## orthorhombic Lu<sub>2</sub>Co<sub>3</sub>NiTl<sub>2</sub> (Pmm2)
ML-DFT-r2SCAN results
shear modulus of elasticity: 40.2 GPa

## c-BN(110) contacted by PtCoO<sub>2</sub>
ML-r2SCAN with HSE06 band edges results
remark: this method failed a lab check
n-type Schottky barrier height: 4.46 eV

## P-3m1 MgO2H2(0001) on P21/c La2SiO5(100)
ML-r2SCAN+rVV10 with HSE06 band edges results
VBO (MgO<sub>2</sub>H<sub>2</sub> relative to La<sub>2</sub>SiO<sub>5</sub>): -0.57 eV

## monoclinic rhodium diarsenide (P2<sub>1</sub>/c), evaluated at temperature T = 300 K
ML-DFT-r2SCAN results
lattice thermal conductivity without isotope scattering: 28.0 W/(m·K)

## ZrIr3 on InAlAs2(001)
ML-DFT-r2SCAN results
interfacial energy γ: 0.64 J/m²

## monoclinic K<sub>9</sub>Y<sub>9</sub>Bi<sub>2</sub>Te<sub>22</sub> (C2/m)
ML-DD-r2SCANH with spin-orbit coupling results
estimated bandgap energy: 1.17 eV

## orthorhombic perovskite YScO<sub>3</sub>(001)/orthorhombic GeSe(100) stack
ML-r2SCAN+rVV10 with HSE06 band edges results
VBO (YScO<sub>3</sub> relative to GeSe): -2.46 eV

## cubic ScNi<sub>2</sub>Ge (Fm-3m)
ML-DFT-r2SCAN results
formation enthalpy: -0.51 eV atom⁻¹

## orthorhombic Mn<sub>2</sub>ZnSnS<sub>4</sub> (Pmn2<sub>1</sub>), zinc on the tin site
ML-r2SCAN with HSE06 band edges results
remark: further charges may be stable
(0/−) thermodynamic transition level above the valence band edge: 1.94 eV

## amorphous Al53Zn47 oxide
ML-DFT-r2SCAN results
remark: a learned potential made the glass
ε<sub>s</sub>: 10.0

## monoclinic AgZnAsO<sub>4</sub> (P2<sub>1</sub>/c)
ML-DFT-r2SCAN results
static dielectric constant κ: 7.6

## tetragonal La<sub>2</sub>TlPdN (P4/mmm)
ML-DFT-r2SCAN results
formation enthalpy: -0.92 eV atom⁻¹